Rough figures, taken from calculations and perturbed at random

A vacancy–vacancy defect pair (VS–VW) in tungstenite (tungsten(IV) sulfide) [P63/mmc] was studied in approximate HSE06, where its pairing energy for (v(S)-v(W))^2- formed from v(S)^0 + v(W)^2- (positive if bound) equals 2.01 eV.

Within approximate HSE06, a Mg–N defect pair (MgZn–NO) in indium gallium zinc oxide [P2/m] (an ordered alloy) is found to have a (0/-) charge transition level above the VBM of 1.86 eV.